Machine-learning estimates, not calculations

Calculations on a nearest-neighbor pair of a Si_O substitution and an As_La substitution in hexagonal La2O3 with surrogate HSE06 yield a binding energy (positive if they attract) (As_La(-2) + Si_O(-2) → As_La–Si_O(-4)) of 1.62 eV.
Calculations on a single Br atom replacing O in the first coordination shell of one Cd atom in place of a host Zr atom in zircon, ZrSiO4 with ML-HSE06 yield a binding energy associated with Br_O(+1) + Cd_Zr(0) → Br_O–Cd_Zr(+1) of 1.23 eV.